Estimates for ideal, clean interfaces

We ran ML-r2SCAN+rVV10 on chromium aluminum carbide (10-10) with a LaGa<sub>2</sub>(0001) overlayer and found that its W<sub>sep</sub> is 1.93 J m-2. When Fm-3m ScSb(100) on Pm-3m Ni3Si(111) is calculated with ML-r2SCAN+rVV10, the W<sub>sep</sub> is 2.28 J m-2. When MnIr(112) with an ErMg(100) overlayer is calculated with ML-r2SCAN+rVV10, the W<sub>sep</sub> is 3.5 J m-2. When sodium phosphide (0001) with a zinc oxide (0001)B overlayer is calculated with ML-r2SCAN+rVV10, the W<sub>sep</sub> is 2.04 J m-2. When tetragonal germanium dioxide (110) with a FeNi<sub>3</sub>(110) overlayer is calculated with ML-r2SCAN+rVV10 (remark: this method failed a lab check: work of separation), the W<sub>sep</sub> is 1.53 J m-2. When magnesium diboride (10-10) with an yttrium dodecaboride (111) overlayer is calculated with ML-r2SCAN+rVV10, the W<sub>sep</sub> is 3.89 J m-2. We ran ML-r2SCAN+rVV10 on titanium carbide (100) with a Mo<sub>3</sub>B<sub>2</sub>(100) overlayer and found that its W<sub>sep</sub> is 4.33 J m-2. When barium oxide (110) (rock salt type) with a bismuth(0001) overlayer is calculated with ML-r2SCAN+rVV10 (remark: this method failed a lab check: a work of adhesion's change between two substrates), the W<sub>sep</sub> is 0.64 J m-2.